Compound	Space group	Case	Theory	Remark	Result
PuSrRbBr6	No. 163	-	ML-r²SCAN+rVV10	-	distance to the next conduction band of its spin 0.01 eV
Nb2MoBa3O9	No. 164	-	ML-r²SCAN+U	-	log moment slope with log volume 0.55
AlBeCdAgS4	No. 82	-	ML-r²SCAN+rVV10	-	elastic constant (C44) 34.8 GPa
HfLi2Rb2Te4	No. 21	-	ML-r²SCAN+rVV10 shifted to the HSE06 gap	-	birefringence at long wavelengths 0.0238
AuPtMn2	No. 123	-	ML-r²SCAN	-	daylight through a 10 nm film 17.5 %
Bi2SrO6	No. 162	-	ML-r²SCAN	-	elastic constant (C33) 83 GPa
Pt3Li2P	No. 166	-	ML-r²SCAN	-	cohesive energy with spin-orbit coupling 4.35 eV/atom
Cd2Ca3Li5F15	No. 14	-	ML-r²SCAN	-	elastic constant (C33) 112 GPa
Mn8O9	No. 119	-	ML-r²SCAN+U	-	lead of parallel spins over the best other order -110 meV per magnetic atom
Bi2PbO6	No. 162	O-site vacancy (V_{O})	ML-r²SCAN, against HSE06's band edges	-	defect's deepest level, from the nearer band edge 0.364 eV
VTi2C2	No. 12	-	ML-r²SCAN	-	reflectance (550 nm) 46.2 %
MgRuAl	P4/m	-	ML-r²SCAN	-	universal anisotropy index 0.91
Rh3Ag4Sr2	No. 64	-	ML-r²SCAN	-	mean interband ε2 from 800 to 2500 nm 39.7
Al2ScHf	No. 63	-	ML-r²SCAN	-	resistivity times mean free path along best axis 13.1 ×10⁻¹⁶ Ω m²
PH4Be2(BO3)F2	R3	-	ML-r²SCAN+rVV10	-	predicted least direct gap slope with log volume -2.45 eV
SrSi	Pnma	-	ML-r²SCAN	-	unscreened plasma energy of free electrons 1.89 eV
Re3Mo3TlTe6S2	No. 146	-	ML-r²SCAN+rVV10	-	magnetic moment 0.000 μB/atom
Sr5Al3F19	I4/m	-	ML-r²SCAN shifted to the HSE06 gap	-	refractive index at 589 nm (along c) 1.45
YAgSrTe2Se	No. 63	-	ML-r²SCAN+rVV10	-	predicted gap slope with log volume 2.50 eV
AuCsCl6	No. 2	-	ML-r²SCAN+rVV10	-	cohesive energy with spin-orbit coupling 2.51 eV/atom
CuAu (101) in contact with LaGaO3 (120)	-	-	ML-r²SCAN+rVV10	this method failed a lab check	work of adhesion (at most twice the metal's surface energy) 1.01 J/m²
PdZn4V3Al3Ca	No. 6	-	ML-r²SCAN	-	elastic constant (C66) 62.1 GPa
Os2HfCl4	No. 8	-	ML-r²SCAN+U	-	lead of parallel spins over the best other order -4 meV per magnetic atom
GaNi5Sc12	No. 71	-	ML-r²SCAN	-	rms Fermi velocity 1.46 ×10⁵ m/s